ML estimates for real and hypothetical materials (not simulated directly)

[ML-r²SCAN] Nb6V5Zn (Immm, No. 71): product of resistivity and electron mean free path along the least favourable axis = 16.8 ×10⁻¹⁶ Ω m²
[ML-r²SCAN] Al8In2Cu7Ir5Au10 (P-1, No. 2): product of resistivity and electron mean free path along the least favourable axis = 24.7 ×10⁻¹⁶ Ω m²
[ML-r²SCAN] Hf3Mg9Zr39Pa (P4/m, No. 83): product of resistivity and electron mean free path along the least favourable axis = 24.5 ×10⁻¹⁶ Ω m²
[ML-r2SCAN+rVV10] BaCaLa3SiAs6 (P-6m2, No. 187): product of resistivity and electron mean free path along the least favourable axis = 121 ×10⁻¹⁶ Ω m²
[ML-r2SCAN+rVV10] Y2ScTiSb4 (P2/m, No. 10): product of resistivity and electron mean free path along the least favourable axis = 39.2 ×10⁻¹⁶ Ω m²
[ML-r²SCAN] BaV7In2Ru7Pt30 (P1, No. 1): product of resistivity and electron mean free path along the least favourable axis = 41.8 ×10⁻¹⁶ Ω m²
[ML-r²SCAN] La6CoNiSn2 (I4/mmm): product of resistivity and electron mean free path along the least favourable axis = 33.5 ×10⁻¹⁶ Ω m²
[ML-r²SCAN] CuIn5 (Pmmm): product of resistivity and electron mean free path along the least favourable axis = 10.8 ×10⁻¹⁶ Ω m²
[ML-r²SCAN] Mg2Ni4Zn3 (C2/m): product of resistivity and electron mean free path along the least favourable axis = 15.7 ×10⁻¹⁶ Ω m²
[ML-r²SCAN] HoPdMg (Pnma, No. 62): product of resistivity and electron mean free path along the least favourable axis = 24.6 ×10⁻¹⁶ Ω m²
[ML-r²SCAN] Nd3Cu4Si4 (Immm, No. 71): product of resistivity and electron mean free path along the least favourable axis = 40.8 ×10⁻¹⁶ Ω m²
[ML-r²SCAN] ScMgAg3 (Cmcm, No. 63): product of resistivity and electron mean free path along the least favourable axis = 17.3 ×10⁻¹⁶ Ω m²
[ML-r²SCAN] VCo3Mo3W17 (R3, No. 146): product of resistivity and electron mean free path along the least favourable axis = 16.2 ×10⁻¹⁶ Ω m²
[ML-r²SCAN] LaCoMnAs2 (P4/nmm): product of resistivity and electron mean free path along the least favourable axis = 77 ×10⁻¹⁶ Ω m²
[ML-r²SCAN] AgNbCu2 (P4/mmm, No. 123): product of resistivity and electron mean free path along the least favourable axis = 13.7 ×10⁻¹⁶ Ω m²
[ML-r²SCAN] CaFeIrPt2 (I-4m2, No. 119): product of resistivity and electron mean free path along the least favourable axis = 25.8 ×10⁻¹⁶ Ω m²
[ML-r2SCAN+rVV10] Pt2Sn3Te (P-3m1, No. 164): product of resistivity and electron mean free path along the least favourable axis = 20.1 ×10⁻¹⁶ Ω m²
[ML-r²SCAN] ErFeZn4 (Pbam, No. 55): product of resistivity and electron mean free path along the least favourable axis = 30.5 ×10⁻¹⁶ Ω m²
[ML-r²SCAN] RhNb5Al6 (Cmmm, No. 65): product of resistivity and electron mean free path along the least favourable axis = 17.7 ×10⁻¹⁶ Ω m²
[ML-r²SCAN] Fe2Ag3Pt11Rh3 (P4mm, No. 99): product of resistivity and electron mean free path along the least favourable axis = 27.2 ×10⁻¹⁶ Ω m²
[ML-r²SCAN] Ta5Ti5Sb8Au4 (P-1, No. 2): product of resistivity and electron mean free path along the least favourable axis = 51 ×10⁻¹⁶ Ω m²
[ML-r²SCAN] LaCu5Si (P21/m): product of resistivity and electron mean free path along the least favourable axis = 21.9 ×10⁻¹⁶ Ω m²
[ML-r²SCAN] CuHf6Au5 (Immm, No. 71): product of resistivity and electron mean free path along the least favourable axis = 14.6 ×10⁻¹⁶ Ω m²
[ML-r²SCAN] SrPdAuPt2 (P4/nmm, No. 129): product of resistivity and electron mean free path along the least favourable axis = 23.1 ×10⁻¹⁶ Ω m²
[ML-r²SCAN] Ni6Ge10P15Ru5Pt4 (P21/m, No. 11): product of resistivity and electron mean free path along the least favourable axis = 88 ×10⁻¹⁶ Ω m²
[ML-r²SCAN] SeCu6Ag6 (Immm, No. 71): product of resistivity and electron mean free path along the least favourable axis = 20.9 ×10⁻¹⁶ Ω m²
[ML-r²SCAN] Ca2Zn5Ir2Pd3Rh3 (P4mm, No. 99): product of resistivity and electron mean free path along the least favourable axis = 33.7 ×10⁻¹⁶ Ω m²
[ML-r²SCAN] Sn4As3Rh16AuC8 (P-6m2, No. 187): product of resistivity and electron mean free path along the least favourable axis = 53 ×10⁻¹⁶ Ω m²
[ML-r²SCAN] Sr2Pd5Ge (I4mm): product of resistivity and electron mean free path along the least favourable axis = 62 ×10⁻¹⁶ Ω m²
[ML-r²SCAN] HfTh2Zr3N4 (P4/mmm): product of resistivity and electron mean free path along the least favourable axis = 16.0 ×10⁻¹⁶ Ω m²
[ML-r²SCAN] Ca3Zn4In2 (C2/m, No. 12): product of resistivity and electron mean free path along the least favourable axis = 24.4 ×10⁻¹⁶ Ω m²
[ML-r²SCAN] Y2NiPt3Al2 (P3m1, No. 156): product of resistivity and electron mean free path along the least favourable axis = 19.0 ×10⁻¹⁶ Ω m²